A fitted model's guesses for materials that may not exist (not calculations):

| Formula | Space group | Functional | ε(0) |
|---|---|---|---|
| MgCdSb2P2 | P23 | ML-r2SCAN | 18 |
| InZrSbO$_6$ | P6$_3$22 | ML-r2SCAN and r2SCAN+rVV10 | 16 |
| InAsTe$_3$ | P2$_1$/c | ML-r2SCAN | 20 |
| Mg$_2$Zr$_6$AlO$_9$F$_{13}$ | Cm | ML-r2SCAN | 13 |
| Na$_5$SiO$_3$N | P2$_1$/m | ML-r2SCAN, with HSE06's ε∞ | 7 |
| CeO2 | Fm-3m | ML-r2SCAN+U and HSE06 | 26 |
| AlNbO$_3$ | R$\bar{3}$ | ML-HSE06 | 14 |
| Tl$_3$TiCl$_7$ | R3c | ML-r2SCAN+rVV10 | 21 |
| Cs$_3$SbO$_4$ | P6$_3$mc | ML-PBE0 | 8 |
| Hf$_2$O$_3$S | P6/m | ML-r2SCANh | 17 |
| NpBi$_2$O$_4$N | P4/mmm | ML-r2SCAN | 52 |
| MgAl$_2$Te$_4$ | I$\bar{4}$ | ML-HSEsol | 9 |
| SrLaCuSe$_2$Pd | Cmcm | ML-r2SCAN | 19 |
| BaAs$_2$S$_5$ | P4/nbm | ML-r2SCAN and r2SCAN+rVV10 | 9 |
| Cs$_2$NaCrCl$_6$ | R$\bar{3}$m | ML-r2SCAN+U and HSE06 | 5.7 |
| Na3KWO5 | P-1 | ML-r2SCAN | 8 |
| Gd$_2$O$_2$(SO$_4$) | C2/c | ML-r2SCAN | 14 |
| Ba(OH)$_2$ (barium dihydroxide) | Pnma | ML-r2SCAN | 12 |
| NdAgSe$_2$ | P$\bar{4}$2$_1$m | ML-r2SCANh | 16 |
| LiCoF$_5$ | P31c | ML-r2SCAN and HSE06 | 5.8 |
| Lu$_2$Cu(SO$_4$)$_2$(PuO$_3$)$_2$ | P$\bar{1}$ | ML-r2SCAN and HSE06 | 10 |
| Ca3Al2N4 | Pnna | ML-r2SCAN | 18 |
| Bi$_2$Ba$_2$Te$_5$ | R3m | ML-r2SCAN and r2SCAN+rVV10 | 36 |
| Cd3BeO4 | P-31m | ML-r2SCANh | 13 |